# A fitted model's guesses for possibly hypothetical materials

BiPt$_{15}$Ti$_{4}$ in R-3m
functional: ML-r2SCAN
spectral reflectance R(λ) at 633 nm: 60 %